Per our discussion, In0.28SSn0.72 (Pnma) has an ML-estimated thermal conductivity of 0.55 W/(m K). Per our discussion, Ba$_{3}$IrO$_{6}$Zn has an ML-estimated thermal conductivity of 1.61 W/(m K). Per our discussion, Mg3Ti3Ga2O12 has an ML-estimated thermal conductivity of 1.97 W/(m K). Per our discussion, As$_{3}$K$_{2}$Sn$_{3}$ has an ML-estimated thermal conductivity of 1.76 W/(m K).